Compound, Space group, Method, Result
Zn6AgRh, "P3m1, #156", ML-DFT-r2SCAN, ħω_p 6.33 eV
La2Ni5Zn5, Pmmm, ML-DFT-r2SCAN, ħω_p 4.06 eV
Y2Ni3ZnGa4, P-4m2, ML-DFT-r2SCAN, ħω_p 4.98 eV
Co5FeHf2B2, "P4/mbm, #127", ML-DFT-r2SCAN, ħω_p 2.53 eV
Co9Mn3Ti8Dy4, "Im-3m, #229", ML-DFT-r2SCAN, ħω_p 2.33 eV
Ag2Ac4N, "P63mc, #186", ML-DFT-r2SCAN, ħω_p 1.90 eV
MoMg5, F-43m, ML-DFT-r2SCAN, ħω_p 3.07 eV
ZnSc3AsN, "P-3m1, #164", ML-DFT-r2SCAN, ħω_p 2.61 eV
LaY3Cu4, P4/mmm, ML-DFT-r2SCAN, ħω_p 4.53 eV
InRh2Mg3, "Cmmm, #65", ML-DFT-r2SCAN, ħω_p 4.90 eV
Y4Al5Fe3Co2, P4/mmm, ML-DFT-r2SCAN, ħω_p 2.30 eV
Pt2InP2, "P4/nmm, #129", ML-DFT-r2SCAN, ħω_p 4.38 eV
NbY4C4, "C2/m, #12", ML-DFT-r2SCAN, ħω_p (r²SCAN) 2.21 eV
Ni30Cr15Zn4Zr3Ge8, "R-3m, #166", ML-DFT-r2SCAN, ħω_p 1.58 eV
Ru6Co9Fe25, "Im-3m, #229", ML-DFT-r2SCAN, ħω_p 4.36 eV
GaNi2Sc4Ge4, "I4/m, #87", ML-DFT-r2SCAN, ħω_p 2.40 eV